Approximate values: calculated results with some random noise added.

When Sb substituting for Si on the film side of the interface between Si and amorphous Ti0.50Si0.50 (sample 1, site 9, coordinated by 6 Ti and 3 Si) is treated with approximate HSE06+SOC, the electron Schottky barrier shift ΔφBn is about 0.0 eV.
Within the approximate HSE06+SOC approximation, the electron Schottky barrier shift ΔφBn for silicon contacted by amorphous Ti0.33Si0.67 (sample 4) with B in place of Si at site 1 of plane 3 (4 neighboring Si atoms) takes the value about 0.7 eV.
With exchange and correlation described by approximate r2SCAN (Ansatz, unrelaxed, k points: 4), the electron Schottky barrier shift ΔφBn for silicon contacted by amorphous Ti0.50Si0.50 (sample 26) with As in place of Si at site 4 of plane 4 (4 neighboring Si atoms) is -0.31 eV.
Based on approximate HSE06+SOC, the electron Schottky barrier shift ΔφBn for Al substituting for Si on the film side of the interface between Si and amorphous Ti0.50Si0.50 (sample 6, site 1, coordinated by 2 Ti and 4 Si) is estimated at 0.15 eV.
Entry for Al for Si in plane 5 (site 1, with 1 Ge and 3 Si as neighbours) at a contact of amorphous Ti0.33(Si,Ge)0.67 on Si0.5Ge0.5, sample 4: approximate r2SCAN (Ansatz, on VASP's structure, k points: 4) electron Schottky barrier shift ΔφBn = about 0.88 eV.
Within approximate HSE06+SOC, the electron Schottky barrier shift ΔφBn for silicon contacted by amorphous Ti0.50Si0.50 (sample 17) with Ga in place of Si at site 1 of plane 3 (4 neighboring Si atoms) comes to about 0.3 eV.
Applied to Si-site Sn at the junction of amorphous Ti0.50Si0.50 with Si (sample no. 23, layer 1, site no. 2, local environment: 3 Ti, 3 Si), approximate r2SCAN (VASP, relaxed) gives the electron Schottky barrier shift ΔφBn as 0.0 eV.
